Values estimated by a neural network for real and hypothetical materials:

Crystal; Theory; Remark; ε(0)
amorphous Sn56Sb24Al20 oxide; ML-r²SCAN; a learned potential made the glass; 13.5
a-Si0.88Sr0.12O1.187N0.462; ML-r²SCAN; a learned potential made the glass; 6.41
amorphous Bi54Zr46 oxide; ML-r²SCAN; a learned potential made the glass; 25.3
amorphous W68Ta19La13 oxide; ML-r²SCAN; a learned potential made the glass; 12.0
Ta54Nb46 amorphous alloy (mass density 2.445 g cm⁻³); ML-r²SCAN; a learned potential made the glass; 17.5
a-(Ta2O5)0.336(TiO2)0.507(La2O3)0.157; ML-r²SCAN; a learned potential made the glass; 23.2
amorphous N52Te27Ta21 oxide; ML-r²SCAN; a learned potential made the glass; 17.4
amorphous In47Fe26Ni21Sn6 oxide; ML-r²SCAN; a learned potential made the glass; 15.4
a-(Al2O3)0.235(ZrO2)0.309(SiO2)0.296(BaO)0.16; ML-r²SCAN; a learned potential made the glass; 10.6
a-(SiO2)0.54(ZnO)0.32(SnO2)0.14; ML-r²SCAN; a learned potential made the glass; 7.31
amorphous Zn79Cu21 oxide; ML-r²SCAN; a learned potential made the glass; 12.5
amorphous Ba36Sb13Te18Se33; ML-r²SCAN; a learned potential made the glass; 20.1